Estimated by a model fitted to DFT

crystal  functional  remark  work of separation [J/m²]
monoclinic YTaO4 (001) grown on rhombohedral NaRhO2 (0001)  ML-predicted r2SCAN+rVV10  -  0.81
hexagonal LaZn5 (0001) grown on cubic SrF2 (111)  ML-predicted r2SCAN+rVV10  this method failed a lab check: work of separation  0.54
Pnnm Pd2B(101) on R-3m RbLuO2(0001)  ML-predicted r2SCAN+rVV10  this method failed a lab check: work of separation  0.56
SiO2 (111) (α-cristobalite structure) with a Cd (0001) overlayer  ML-predicted r2SCAN+rVV10  this method failed a lab check: a work of adhesion's change between two substrates  0.38